Estimates, from a fitted model

Columns: ML-estimated band-gap energy [eV]; ML-estimated atomic volume [Å³/atom]
Li2GdBrO5, 4.61 12.31
P6_3mc RbSnSb, 0.49 38.1
R-3m CuAl0.87Ga0.13O2, 3.37 10.28
GaSb0.31As0.69, 0.89 24.3
Sr2Cd0.8Zn0.2TeO6, 4.00 13.40
Cu2MnGe2Se6, 1.51 23.1
AgS2O7N, 3.27 13.71
Lu6V8O49, 2.53 15.60